Estimated by a model fitted to DFT

Within ML-estimated HSE06, Ge on Zr's site next to K on Zr's site in HfZrO4 [Pc] (an ordered alloy) is found to have a binding energy E_b ((Ge_Zr–K_Zr)^- formed from Ge_Zr^0 + K_Zr^-, energy released on pairing) of 1.22 eV.